Ti5PdAu4 [P4/mmm]; ML-DFT-r2SCAN; RMS Fermi velocity: 4.69 ×10⁵ m/s
Rb2TiAs2S6 [P-3]; ML-r²SCAN+rVV10; zero-point energy: 33.6 meV atom⁻¹